Machine-learning estimates, not calculations

ML-r2SCAN+rVV10 run on cubic FeNi3 (100)/matlockite-type CaHBr (001) interface (remark: this method failed a lab check: work of separation) finished: ideal work of separation (W_sep) = 0.34 J/m^2
ML-r2SCAN+rVV10 run on tetragonal FeF2 (110)/3R-CuCrO2 (1-102) interface finished: ideal work of separation (W_sep) = 1.14 J/m^2
ML-r2SCAN+rVV10 run on La(111) on B-ended HfB2(0001) (aluminium diboride structure) (remark: this method has passed no lab check, and failed one on pairs that react) finished: separation work = 4.67 J/m^2
ML-r2SCAN+rVV10 run on P3121 AlPO4(0001) on R-3 ZnGeO3(0001) finished: ideal work of separation (W_sep) = 1.9 J/m^2
ML-r2SCAN+rVV10 run on TaN (10-11) (P-6m2)/PuBr3-type DyCl3 (010) interface (remark: this method failed a lab check: work of separation) finished: ideal work of separation (W_sep) = 1.25 J/m^2
ML-r2SCAN+rVV10 run on hexagonal MgB2 (10-10)/orthorhombic MgTe2O5 (010) interface (remark: this method failed a lab check: work of separation) finished: ideal work of separation (W_sep) = 1.58 J/m^2
ML-r2SCAN+rVV10 run on Cd (0001) deposited on MoB (112) (α-MoB type) (remark: this method has passed no lab check, and failed one on pairs that react) finished: separation work = 1.86 J/m^2
ML-r2SCAN+rVV10 run on cubic Cu3Au (111)/trigonal Ta2C (0001) interface finished: ideal work of separation (W_sep) = 4.22 J/m^2
ML-r2SCAN+rVV10 run on orthorhombic CaTiO3 (010)/orthorhombic CoAsS (010) interface finished: ideal work of separation (W_sep) = 0.82 J/m^2
ML-r2SCAN+rVV10 run on I4/mmm Pt2Si(112) on Fd-3m YIr2(100) finished: ideal work of separation (W_sep) = 3.75 J/m^2
ML-r2SCAN+rVV10 run on monoclinic TiO (20-1)/cubic YPt3 (100) interface finished: ideal work of separation (W_sep) = 4.18 J/m^2
ML-r2SCAN+rVV10 run on hexagonal AlB2 (10-12)/orthorhombic NiSi (111) interface finished: ideal work of separation (W_sep) = 3.22 J/m^2